Compound & Space group & System & Functional & Result \\
\hline
Ni12Ga3Zn3Al2Pu2 & P4/mmm & (001) surface plane & an ML model of the study of adsorption in HSE06+D4 (starting from r2SCAN's structures) & S* adsorption energy ΔE_ads (hybrid DFT, HSE06+D4) -2.63 eV \\
SnCo3Nb2 & P6_3/mmc & - & ML-r²SCAN & E_f -0.05 eV/atom \\